Properties predicted by machine learning for real and hypothetical materials

- NaSr2RuO6 (space group P21/c), (001) surface: ML-r2SCAN electron work function 3.51 eV
- KNb6Se8 (space group Pmc21): ML-r2SCAN plasma energy 1.51 eV